Calculated results with some random noise added

formula	space group	case	theory	(0/1−) level relative to the valence band maximum [eV]
4H-silicon carbide	P6_3mc	Be_{Si} defect	approximate HSE	0.76